Surrogate-model predictions

compound; system; method; remark; 0/-1 level relative to the VBM [eV]
alpha-quartz SiO2; nearest-neighbour pair of the C-on-O substitution and a single Li interstitial; ML-predicted HSE06; shallow levels aren't counted; 4.35